These calculated values have been blurred a little, so none is exact

approximate hybrid DFT (HSE06) gives aluminum substituting for hafnium neighboring tin substituting for hafnium in monoclinic hafnia (remark: the host may rearrange around Al_Hf–Sn_Hf(+1)) a (+/0) thermodynamic transition level above the valence band edge of 0.19 eV. approximate hybrid DFT (HSE06) gives C on O's site next to interstitial Na in α-quartz SiO2 (P3221) (remark: C_O–Na_i(+2) may not be converged; C_O–Na_i(+1) is lower with its parts further apart) a (2+/+) thermodynamic transition level above the valence band edge of 0.95 eV. approximate hybrid DFT (HSE06) gives carbon substituting for aluminum neighboring carbon substituting for oxygen in corundum (aluminum oxide) (remark: a level of C_Al–C_O may be missing) a (-/3-) thermodynamic transition level above the valence band edge of 5.77 eV.